Predictions of a model fitted to DFT for known or invented materials

| Compound | Method | Remark | Effective work function (EWF) [eV] |
|---|---|---|---|
| amorphous Al2O3 with a crystalline Re3Ti metal gate | ML-r²SCAN | a learned potential made the glass; this method failed a lab check | 4.4 |
| AlSi on amorphous ZrO2 | ML-r²SCAN | a learned potential made the glass; this method failed a lab check | 3.7 |